Approximate values from a learned model (not calculations).

1. CdO/In0.1875Al0.5Ga0.3125N interface grown on Al0.1875Ga0.8125N(10−10): ML-HSE06+SOC (remark: this method failed a lab check) electron barrier from the first layer into the second 1.41 eV